Crystal	Functional	Remark	Work of separation [J/m²]
film of AgMg(110) on Ti-terminated TiB₂(0001)	ML-r²SCAN+rVV10	this method failed a lab check	3.1